Machine-learning estimates, not calculations

polar orthorhombic HfO$_{2}$, interstitial Pd diffusion, q = +1 by ML-estimated r²SCAN -> migration barrier 1.69 eV
wurtzite GaN [P63mc], Mn on Ga's site next to interstitial C by ML-HSE (remark: shallow levels aren't counted) -> transition level above valence band (0/-1) 2.55 eV
beta-Ga2O3 [C2/m], Mo on Ga's site next to W on Ga's site by surrogate HSE -> binding energy (positive if they attract) (Mo_Ga(+2) + W_Ga(+2) → Mo_Ga–W_Ga(+4)) -1.2 eV
CaF2 [Fm-3m], Al on Ca's site next to La on Ca's site by surrogate HSE (remark: shallow levels aren't counted) -> transition level above valence band (0/-1) 9.25 eV
α-quartz SiO2 [P3221], F on O's site next to Se on O's site by estimated HSE (remark: shallow levels aren't counted) -> transition level below conduction band (+1/-1) 2.77 eV
beta-Si$_{3}$N$_{4}$, vacancy-La pair (v$_\text{Si}$–La$_\text{Si}$) by ML-predicted HSE (remark: shallow levels aren't counted) -> transition level above valence band (-1/-2) 2.12 eV
monoclinic ZrO$_{2}$ [P2$_{1}$/c], Zr-F pair (Zr$_\text{i}$–F$_\text{i}$) by estimated HSE -> binding energy (positive if they attract) (F_i(-1) + Zr_i(-1) → F_i–Zr_i(-2)) 0.18 eV
C [Fd-3m], Sb-O pair (Sb$_\text{C}$–O$_\text{C}$) by ML-estimated HSE -> binding energy (positive if they attract) (O_C(-2) + Sb_C(+1) → O_C–Sb_C(-1)) 6.21 eV